Crystal & Symmetry & Functional & Interband part of Im ε(ω) at a photon energy of 0.5 eV \\
\hline
ZnAu4Pd3 & C2/m & ML-r2SCAN & 51 \\
AlGa2Rh & Cmcm & ML-r2SCAN & 33.3 \\
AlGaSn4O & Cmcm & ML-r2SCAN & 93 \\
Zr4In2Rh4Ca & I-42m & ML-r2SCAN & 52 \\